Predictions of a model fitted to DFT (not simulated directly).

Calculations on the BaS$_{16}$Ti$_8$ (0001) surface (P$\bar{3}$m1, no. 164) with ML-r2SCAN+rVV10 yield a surface energy of 0.34 J/m2.
With ML-r2SCAN meta-GGA, we obtain for the CoLaMg$_4$ (111) surface (Pmma, no. 51) a surface energy of 0.88 J/m2.